Machine-learning estimates, not calculations

Mg at the Hf position adjacent to Ca at the Hf position in hafnium oxide (Pca2_1) was studied in ML-estimated DFT-HSE06 (remark: shallow levels aren't counted), where its transition level above valence band (0/-2) equals 1.33 eV.